# Learned estimates of DFT results for materials that may not exist (not simulated directly)

At the ML model of the study of a defect (r²SCAN+rVV10, against HSE06's band edges, with one trapped carrier's self-interaction removed) level, Na on Sn's site in Li2CdSnS4 (I-4) (remark: further charges may be stable) shows a defect's formation energy in mid-gap, under the growth that favours it of 2.84 eV.
At the ML-DFT-r2SCAN level, a crystalline Zn3Ti gate electrode on a-Al2O3, with 2 O/nm² at the interface (remark: a learned potential made the glass) shows a unrelaxed work of separation of 2.44 J/m².
According to ML-r²SCAN+rVV10, a two-layer NaOs2O4(OH) slab (remark: this method failed a lab check) has a work of separation of 0.641 J/m².
According to ML-r²SCAN+rVV10 with HSE06 band edges, a PrH2(111) contact to Cu2ZnSiS4(110) (remark: this method failed a lab check; 4f levels left out) has an electron barrier of 0.69 eV.
At the ML model of a dielectric-dependent hybrid with spin–orbit coupling level, the β-Al0.5In0.25Ga1.25O3/β-Al1.25Ga0.75O3 heterojunction on β-Al0.75Ga1.25O3(010) (remark: this method failed a lab check) shows an electron barrier from the first layer into the second of 1.17 eV.
At the ML-DFT-r2SCAN level, Ca-Ti glass (22 at.% Ti, balance Ca) (remark: a learned potential made the glass) shows a formation energy of 0.18 eV/atom.
At the ML-DFT-HSE06 level, amorphous Te-Ge-Sb (30 at.% Ge and 3 at.% Sb, balance Te) (remark: a learned potential made the glass) shows a predicted gap without tail states of 1.19 eV.
According to ML-r²SCAN+rVV10 with HSE06 band edges, the SiGe(110)/Cu2CdGeSe4(001) heterojunction has a valence offset (film less substrate) of 0.29 eV.
At the ML model of a dielectric-dependent hybrid with spin–orbit coupling level, the BaTiO3/PbTiO3 heterojunction on Ba0.5Ca0.5ZrO3(001) (remark: this method failed a lab check) shows a hole barrier from the first layer into the second of -0.69 eV.
According to ML-r²SCAN+rVV10, cubic PtTlSb (F-43m, No. 216) has a bulk modulus of 97 GPa.
According to an ML model of the study of a defect (r²SCAN, against HSE06's band edges, with one trapped carrier's self-interaction removed), Ca substituting for Be in monoclinic Rb2BeO2 (C2/m, No. 12) (remark: further charges may be stable) has a defect's formation energy in mid-gap, under the growth that favours it of 1.00 eV.
According to ML-r²SCAN+rVV10, the (010) surface of Bi2SbTe2 (Ibam) has a surface energy of 0.28 J/m².